Output of a DFT surrogate for real and hypothetical materials (not first-principles results).

ML-HSE06 hybrid DFT gives BaMo(PO4)2 in C2/m a predicted E<sub>gap</sub> of 2.01 eV. ML-r2SCAN meta-GGA gives Ca2Ga4AgPd2Ru in Pm a G-modulus of 31.4 GPa. ML-r2SCAN meta-GGA predicts that the Sr-Mg-Ti-Ir compound Sr<sub>3</sub>Mg<sub>14</sub>TiIr<sub>8</sub> in R3m, No. 160 has an ω<sub>p</sub> of 2.46 eV. ML-r2SCAN+rVV10 predicts that the (001) facet of cesium silver copper chloride CsAgCu<sub>2</sub>Cl<sub>4</sub> in I222, No. 23 has a surface energy per unit area of 0.21 J m-2. ML-r2SCAN meta-GGA predicts that the (010) facet of potassium lithium tantalum oxide K<sub>2</sub>LiTa<sub>3</sub>O<sub>9</sub> in Cmmm, No. 65 has a surface energy per unit area of 0.81 J m-2. ML-r2SCAN meta-GGA predicts that the lanthanum holmium scandium sulfide LaHo<sub>6</sub>ScS<sub>12</sub> in C2/c, No. 15 has a static k value of 15.6. ML-r2SCAN+rVV10 gives the interface between Hf(0001) and TaSi<sub>2</sub>(0001) (remark: this method failed a lab check) a separation work of 4.56 J m-2. ML-HSE06 hybrid DFT predicts that an interstitial H atom in scandium nickel antimonide ScNiSb in F-43m, No. 216 (remark: further charges may be stable) has a donor level (+/0) above E<sub>v</sub> of 0.28 eV. ML-r2SCAN meta-GGA predicts that amorphous SiO<sub>2</sub>/HfO<sub>2</sub> with a mixed-oxide dipole layer (75% La, 25% Gd) (remark: a learned potential made the glass; this method failed a lab check; the HfO2 is largely crystalline) has a threshold voltage shift of -0.608 V. ML-r2SCAN meta-GGA predicts that the palladium tin arsenide Pd<sub>6</sub>Sn<sub>2</sub>As in P-62m, No. 189 has a heat of formation of -0.49 eV/atom. ML-HSE06 hybrid DFT gives non-crystalline Al<sub>22.5</sub>Si<sub>17</sub>O<sub>46</sub>N<sub>14.5</sub> (remark: a learned potential made the glass) a predicted bandgap energy with band tails included of 4.47 eV. ML-r2SCAN+rVV10 predicts that non-crystalline Hf<sub>34</sub>Zn<sub>3</sub>O<sub>47.3</sub>N<sub>15.8</sub> (remark: a learned potential made the glass) has a mass density ρ<sub>m</sub> of 9.66 g/cc.